Surrogate-model predictions for real and hypothetical materials (not calculations).

When the junction between SrHfO₃ and Ba₀.₅Pb₀.₅TiO₃, coherently strained to (001)-oriented AgNbO₃ is calculated with an ML model of a dielectric-dependent hybrid+SOC (remark: this method failed a lab check), the VBM of the first layer relative to the second layer is -1.39 eV.
When the junction between BaTiO₃ and BiAlO₃, coherently strained to (001)-oriented SrTiO₃ is calculated with an ML model of a dielectric-dependent hybrid+SOC (remark: this method failed a lab check), the VBM of the first layer relative to the second layer is -0.35 eV.
When β-Al1.5Ga0.5O3/β-Al0.25In0.25Ga1.5O3 on β-Al0.25Ga1.75O3(001) is calculated with an ML model of a dielectric-dependent hybrid+SOC (remark: this method failed a lab check), the VBM of the first layer relative to the second layer is -0.30 eV.
When the junction between KTaO₃ and CaZrO₃, coherently strained to (001)-oriented Ca₀.₅Pb₀.₅SnO₃ is calculated with an ML model of a dielectric-dependent hybrid+SOC (remark: this method failed a lab check), the VBM of the first layer relative to the second layer is 0.36 eV.